# ML estimates for real and hypothetical materials

When a N atom occupying a S lattice site (N_S) in Na2B2S5 [Pnma, No. 62] is calculated with ML-r²SCAN with HSE06 band edges (remark: further charges may be stable), the (0/−) level relative to the valence band maximum is 1.35 eV.
When O on P's site in RuP4 [P-1] is calculated with ML-DD-RSH-CAM (remark: further charges may be stable), the (0/−) level relative to the valence band maximum is 1.42 eV.
We ran ML-DD-RSH-CAM on C on O's site in BaGa2Si2O8 [C2/c] (remark: further charges may be stable) and found that its (0/−) level relative to the valence band maximum is 6.18 eV.
When Ca vacancy in CaMgTe2 [P-3m1] is calculated with ML-r²SCAN+rVV10 with HSE06 band edges (remark: further charges may be stable), the (0/−) level relative to the valence band maximum is 0.18 eV.
When a Mg atom occupying an Y lattice site (Mg_Y) in SrY2O4 [Cmcm, No. 63] is calculated with ML-r²SCAN with HSE06 band edges (remark: further charges may be stable), the (0/−) level relative to the valence band maximum is 1.22 eV.
We ran ML-r²SCAN with HSE06 band edges on a Cd-on-Mg antisite (Cd_Mg) in MgCdZnO3 [P21/m, No. 11] (remark: further charges may be stable) and found that its (0/−) level relative to the valence band maximum is 3.11 eV.
When interstitial H in Li4Ta3NbO12 [R3] is calculated with ML-HSE06 (remark: further charges may be stable), the (0/−) level relative to the valence band maximum is 4.71 eV.
We ran ML-DD-RSH-CAM on an O-site vacancy (V_O) in Sr2ThSi4O12 [P4/nbm, No. 125] (remark: further charges may be stable) and found that its (0/−) level relative to the valence band maximum is 8.22 eV.
We ran ML-HSE06 on S on F's site in Al2Sn(BO3)2F2 [I41/amd] (remark: further charges may be stable) and found that its (0/−) level relative to the valence band maximum is 2.29 eV.
We ran ML-HSE06 on a Te-site vacancy (V_Te) in CaZn3Te4Se16 [C2/m, No. 12] (remark: further charges may be stable) and found that its (0/−) level relative to the valence band maximum is 0.53 eV.
When Li vacancy in Li3Mg2SbO6 [C2/m] is calculated with ML-r²SCAN with HSE06 band edges (remark: further charges may be stable), the (0/−) level relative to the valence band maximum is 1.36 eV.
We ran ML-HSE06 on a Li self-interstitial (Li_i) in Li3VTe4 [P-43m, No. 215] (remark: further charges may be stable) and found that its (0/−) level relative to the valence band maximum is 1.86 eV.